Within ML-r2SCAN+D3, amorphous Ga0.07Ge0.43Si0.09Se0.41 (remark: a learned potential made the glass) is found to have a formation energy per atom of -0.13 eV atom⁻¹. F3MnRb (#62) was studied in ML-HSE06, on the structure from r2SCAN+U, where its optical permittivity ε_opt equals 2.20.